Learned estimates of DFT results for real and hypothetical materials (not calculations):

1. SrCu3O4 in No. 223: ML-DFT (r2SCAN) electron effective mass 1.46 m_e
2. amorphous Mg45Se38Ta17 oxynitride with 23% N: ML-DFT (r2SCAN) (remark: a learned potential made the glass) formation energy -2.09 eV/atom
3. YB2 contact to AlP(110): ML-DFT (r2SCAN) interface energy 0.79 J/m²
4. Lu4Al3Si7 in No. 14: ML-DFT (r2SCAN) bulk modulus 91 GPa